Surrogate-model predictions

crystal  functional  remark  result
V3S (100) (I-42m)/Al (110) (Fm-3m) junction  surrogate r2SCAN+rVV10  -  work of separation per unit area 3 J/m^2
ThTe (110) (Pm-3m)/Mo5Ge3 (101) (I4/mcm) junction  surrogate r2SCAN+rVV10  -  work of separation per unit area 2.6 J/m^2
Ta2C (0001) (P-3m1)/Ba3Nb2O8 (01-12) (R-3m) junction  surrogate r2SCAN+rVV10  this method failed a lab check: work of separation  work of separation per unit area 1.1 J/m^2
In (101) (I4/mmm)/Mo2GaC (10-12) (P6_3/mmc) junction  surrogate r2SCAN+rVV10  -  work of separation per unit area 2.1 J/m^2
Ni2Ge (101) (Pnma)/TiAl (001) (P4/mmm) junction  surrogate r2SCAN+rVV10  -  work of separation per unit area 4.2 J/m^2
MgI2 (0001) (P-3m1)/MnO2 (110) (P4_2/mnm) junction  surrogate r2SCAN+rVV10  -  work of separation per unit area 0.3 J/m^2
Si-terminated V3Si (111) (A15 structure)–Co (0001) interface  surrogate r2SCAN+rVV10  this method has passed no lab check, and failed one on pairs that react  interface separation energy 4.3 J/m^2
Pd (100) (Fm-3m)/BiOCl (001) (P4/nmm) junction  surrogate r2SCAN+rVV10  this method failed a lab check: work of separation  work of separation per unit area 0.8 J/m^2
Bi2Ir2O7 (100) (Fd-3m)/Pd4S (001) (P-42_1c) junction  surrogate r2SCAN+rVV10  -  work of separation per unit area 2.2 J/m^2
Pm-3m Ni3Si(110) on R-3m KLaTe2(11-20)  surrogate r2SCAN+rVV10  this method failed a lab check: work of separation  work of separation per unit area 2 J/m^2
KI (100) (Fm-3m)/RbLuO2 (0001) (R-3m) junction  surrogate r2SCAN+rVV10  -  work of separation per unit area 0.2 J/m^2
YSi (010) (Cmcm)/Pt (110) (Fm-3m) junction  surrogate r2SCAN+rVV10  -  work of separation per unit area 5 J/m^2
Pm-3m SrMg(111) on Pnma SrZnO2(001)  surrogate r2SCAN+rVV10  this method failed a lab check: work of separation  work of separation per unit area 1.5 J/m^2
ScSi (010) (Cmcm)/Mg3Sb2 (0001) (P-3m1) junction  surrogate r2SCAN+rVV10  this method failed a lab check: work of separation  work of separation per unit area 1.5 J/m^2
Nb (110) (Im-3m)/Bi4Si3O12 (110) (I-43d) junction  surrogate r2SCAN+rVV10  this method failed a lab check: work of separation  work of separation per unit area 2.7 J/m^2
La2Pd2O5 (110) (P4_2/m)/Sr3P2O8 (0001) (R-3m) junction  surrogate r2SCAN+rVV10  -  work of separation per unit area 1.1 J/m^2
Na (110) (Im-3m)/La2O2Te (101) (I4/mmm) junction  surrogate r2SCAN+rVV10  this method failed a lab check: work of separation  work of separation per unit area 0.5 J/m^2
AuZn (100) (Pm-3m)/BPO4 (100) (I-4) junction  surrogate r2SCAN+rVV10  this method failed a lab check: work of separation  work of separation per unit area 0.5 J/m^2
SnO2 (110) (P4_2/mnm)/CaBr2 (010) (Pnnm) junction  surrogate r2SCAN+rVV10  -  work of separation per unit area 1.2 J/m^2
I4/mcm W2B(101) on Fm-3m BaF2(110)  surrogate r2SCAN+rVV10  this method failed a lab check: work of separation  work of separation per unit area 0.9 J/m^2
Pnma K2SO4(001) on C2/m AlNbO4(20-1)  surrogate r2SCAN+rVV10  -  work of separation per unit area 0.6 J/m^2
ZrO2 (101) (P4_2/nmc)/Cu3AsS4 (010) (Pmn2_1) junction  surrogate r2SCAN+rVV10  -  work of separation per unit area 0.7 J/m^2
SrF2 (111) (Fm-3m)/Be2C (111) (Fm-3m) junction  surrogate r2SCAN+rVV10  -  work of separation per unit area 0.6 J/m^2
NdCd (100) (Pm-3m)/Ti6Ge5 (010) (Ibam) junction  surrogate r2SCAN+rVV10  -  work of separation per unit area 2.7 J/m^2
Cu6Sn5 (001) (C2/c)/Bi4Se3 (0001) (R-3m) junction  surrogate r2SCAN+rVV10  -  work of separation per unit area 0.7 J/m^2
Pm-3m MgPd(100) on P42/mmc PtS(101)  surrogate r2SCAN+rVV10  this method failed a lab check: work of separation  work of separation per unit area 2.3 J/m^2
SrNbO3 (010) (Pnma)/VN (100) (Fm-3m) junction  surrogate r2SCAN+rVV10  -  work of separation per unit area 2.9 J/m^2
Hf5Ge3 (0001) (P6_3/mcm)/RuB2 (100) (Pmmn) junction  surrogate r2SCAN+rVV10  -  work of separation per unit area 4 J/m^2
MnPt (001) (P4/mmm)/Rh (110) (Fm-3m) junction  surrogate r2SCAN+rVV10  -  work of separation per unit area 4.9 J/m^2
F-43m CdS(110) on Cmm2 V2MoO8(010)  surrogate r2SCAN+rVV10  -  work of separation per unit area 0.7 J/m^2
NbP (103) (I4_1md)/Cu3Al (001) (Pmmn) junction  surrogate r2SCAN+rVV10  -  work of separation per unit area 2.3 J/m^2
MoB (110) (α-MoB structure)–TiAl (101) interface  surrogate r2SCAN+rVV10  this method has passed no lab check, and failed one on pairs that react  interface separation energy 3.7 J/m^2